Surrogate-model predictions for known or invented materials

[ML-r²SCAN+rVV10] Cl₆K₂SnTl₂ (space group No. 12): estimated minimum direct band gap with spin-orbit coupling = 2.96 eV
[ML-r²SCAN+rVV10 and r²SCAN] BaK₂SiTe₄ (space group No. 114): ωLO,max = 346 1/cm
[ML-r²SCAN] FePt₁₅Se₁₆ (space group No. 69): crystal density = 10.3 g/cc
[ML-r²SCAN+U] LuCeO3 (space group Pnma), at 300 K: phonon thermal conductivity parallel to c = 2.76 W/(m·K)